Rough figures, taken from calculations and perturbed at random

m-HfO2, Sc substituting for Hf and one Lu atom in place of a host Hf atom side by side; approximate HSE06; binding energy of the pair in charge state 0 0.65 eV